Estimated by a model fitted to DFT

{"compound": "ferroelectric orthorhombic HfO2", "system": "antisite Hf on the O sublattice paired with substitutional Ti on the Hf site (Hf_O–Ti_Hf)", "method": "ML-predicted DFT-HSE06", "remark": "shallow levels aren't counted", "ε(+6/+4) − Ev [eV]": 2.3}
{"compound": "HfZrO4", "space_group": "Pc", "system": "substitutional Sc on the Hf site paired with substitutional Te on the O site (Sc_Hf–Te_O), chemically ordered alloy", "method": "estimated DFT-HSE06", "remark": "shallow levels aren't counted", "ε(−1/−3) − Ev [eV]": 5.37}
{"compound": "monoclinic ZrO2", "space_group": "P21/c", "system": "substitutional Ba on the Zr site paired with substitutional Y on the Zr site (Ba_Zr–Y_Zr)", "method": "ML-predicted DFT-HSE06", "binding energy of the complex for (Ba_Zr–Y_Zr)^{-1} from Ba_Zr^{0} + Y_Zr^{-1} (positive means attraction) [eV]": 0.31}
{"compound": "4H-SiC", "space_group": "P63mc", "system": "Ni on C's site next to Pt on C's site", "method": "ML-predicted DFT-HSE06", "binding energy of the complex for (Ni_C–Pt_C)^{-1} from Ni_C^{-1} + Pt_C^{0} (positive means attraction) [eV]": 1.24}
{"compound": "beta-Si3N4", "system": "substitutional B on the Si site paired with substitutional C on the N site (B_Si–C_N)", "method": "ML-DFT-HSE06", "remark": "shallow levels aren't counted", "acceptor ionization energy (0/−1) [eV]": 2.46}
{"compound": "rock-salt MgO", "space_group": "Fm-3m", "system": "V_Mg-mediated Sn_Mg diffusion, q = -2", "method": "ML-estimated DFT-r2SCAN", "migration barrier [eV]": 2.47}
{"compound": "zinc-blende GaP", "space_group": "F-43m", "system": "substitutional W on the Ga site paired with F in an interstitial position (W_Ga–F_i)", "method": "estimated DFT-HSE06", "binding energy of the complex for (W_Ga–F_i)^{+1} from W_Ga^{+2} + F_i^{-1} (positive means attraction) [eV]": 1}
{"compound": "α-Al2O3", "space_group": "R-3c", "system": "Be on Al's site next to Zr on Al's site", "method": "ML-estimated DFT-HSE06", "remark": "shallow levels aren't counted", "Ec − ε(+2/+1) [eV]": 7.62}
{"compound": "zinc-blende InP", "space_group": "F-43m", "system": "V_In-mediated Re_In diffusion, q = +1", "method": "ML-DFT-HSE06", "migration barrier [eV]": 2.31}
{"compound": "HfSiO4", "space_group": "I41/amd", "system": "substitutional Sb on the Hf site paired with a Hf-site vacancy (Sb_Hf–V_Hf)", "method": "ML-estimated DFT-HSE06", "binding energy of the complex for (Sb_Hf–V_Hf)^{-1} from Sb_Hf^{+1} + V_Hf^{-2} (positive means attraction) [eV]": 0.75}
{"compound": "2H-AlN", "system": "substitutional Fe on the Al site paired with Li in an interstitial position (Fe_Al–Li_i)", "method": "ML-estimated DFT-HSE06", "binding energy of the complex for Fermi energy at the valence band edge (positive means attraction) [eV]": -0.27}
{"compound": "ZrSiO4", "space_group": "I41/amd", "system": "substitutional Ca on the Zr site paired with substitutional Ta on the Si site (Ca_Zr–Ta_Si)", "method": "surrogate DFT-HSE06", "binding energy of the complex for Fermi energy at mid-gap (positive means attraction) [eV]": 0.89}
{"compound": "rutile GeO2", "space_group": "P42/mnm", "system": "substitutional Sb on the Ge site paired with substitutional Y on the Ge site (Sb_Ge–Y_Ge)", "method": "ML-DFT-HSE06", "binding energy of the complex for neutral pair from neutral constituents (positive means attraction) [eV]": 3.59}
{"compound": "c-Si", "system": "Sc on a lattice site paired with N in an interstitial position (Sc_Si–N_i)", "method": "estimated DFT-HSE06", "remark": "shallow levels aren't counted", "Ec − ε(0/−1) [eV]": 0.08}
{"compound": "ZB GaAs", "system": "substitutional Cu on the Ga site paired with substitutional Y on the Ga site (Cu_Ga–Y_Ga)", "method": "ML-DFT-HSE06", "binding energy of the complex for neutral pair from neutral constituents (positive means attraction) [eV]": 0.14}
{"compound": "β-Ga2O3", "space_group": "C2/m", "system": "Ti on Ga's site next to interstitial Ga", "method": "surrogate DFT-HSE06", "binding energy of the complex for (Ti_Ga–Ga_i)^{+1} from Ti_Ga^{0} + Ga_i^{+1} (positive means attraction) [eV]": 0.29}
{"compound": "wurtzite GaN", "space_group": "P63mc", "system": "Cd on Ga's site next to Y on Ga's site", "method": "ML-predicted DFT-HSE06", "remark": "shallow levels aren't counted", "acceptor ionization energy (0/−1) [eV]": 0.5}
{"compound": "B3 AlAs", "system": "substitutional W on the Al site paired with vanadium in an interstitial position", "method": "ML-predicted DFT-HSE06", "remark": "shallow levels aren't counted", "ε(+1/0) − Ev [eV]": 1.33}
{"compound": "zinc-blende BAs", "space_group": "F-43m", "system": "V_B-mediated Mn_B diffusion, q = +2", "method": "surrogate DFT-r2SCAN", "migration barrier [eV]": 3.8}
{"compound": "cubic CdTe", "system": "substitutional Ge on the Cd site paired with antisite Te on the Cd sublattice (Ge_Cd–Te_Cd)", "method": "estimated DFT-HSE06", "remark": "shallow levels aren't counted", "ε(+2/0) − Ev [eV]": 0.81}
{"compound": "2H-WSe2", "space_group": "P63/mmc", "system": "Mg on W's site next to N on Se's site", "method": "ML-DFT-HSE06", "remark": "shallow levels aren't counted", "acceptor ionization energy (0/−1) [eV]": 0.25}
{"compound": "rutile TiO2", "system": "substitutional Si on the O site paired with H in an interstitial position (Si_O–H_i)", "method": "ML-estimated DFT-HSE06", "binding energy of the complex for neutral pair from neutral constituents (positive means attraction) [eV]": 0.83}
{"compound": "rutile SnO2", "system": "substitutional Ca on the Sn site paired with substitutional W on the Sn site (Ca_Sn–W_Sn)", "method": "ML-DFT-HSE06", "binding energy of the complex for Fermi energy at the valence band edge (positive means attraction) [eV]": 0.36}
{"compound": "Sc2O3", "space_group": "Ia-3", "system": "Ta migration by the interstitial mechanism, bixbyite, charge +2", "method": "surrogate DFT-r2SCAN", "migration barrier [eV]": 2.31}
{"compound": "cubic diamond (C)", "system": "Si on a lattice site paired with Li in an interstitial position (Si_C–Li_i)", "method": "surrogate DFT-HSE06", "binding energy of the complex for Fermi energy at the conduction band edge (positive means attraction) [eV]": 1.14}
{"compound": "bixbyite In2O3", "space_group": "Ia-3", "system": "I diffusing interstitially, q = +3", "method": "ML-predicted DFT-r2SCAN", "migration barrier [eV]": 1.48}
{"compound": "2H-MoS2", "system": "substitutional Ca on the Mo site paired with substitutional Zn on the Mo site (Ca_Mo–Zn_Mo)", "method": "ML-DFT-HSE06", "binding energy of the complex for (Ca_Mo–Zn_Mo)^{0} from Ca_Mo^{0} + Zn_Mo^{0} (positive means attraction) [eV]": 1.37}
{"compound": "zinc-blende SiGe", "space_group": "F-43m", "system": "substitutional Sn on the Ge site paired with a Si-site vacancy (Sn_Ge–V_Si), chemically ordered alloy", "method": "ML-DFT-HSE06", "binding energy of the complex for neutral pair from neutral constituents (positive means attraction) [eV]": 0.78}
{"compound": "ZnS", "space_group": "F-43m", "system": "N migration by the interstitial mechanism, zinc-blende, charge -3", "method": "ML-predicted DFT-HSE06", "migration barrier [eV]": 1.63}
{"compound": "sinoite (Si2N2O)", "system": "substitutional Re on the Si site paired with substitutional S on the N site (Re_Si–S_N)", "method": "ML-predicted DFT-HSE06", "binding energy of the complex for neutral pair from neutral constituents (positive means attraction) [eV]": 2.52}